# Approximate values from a learned model

ML-HSE06 on a learned potential's paths run on As₇In₈PSb₂ [F4̄3m], In diffusing interstitially, ion charge: 3, path: the easiest finished: migration energy = 0.75 eV
ML-r2SCAN+rVV10 run on AuInSe [Pca2₁] finished: electron effective mass m* = 0.223 m0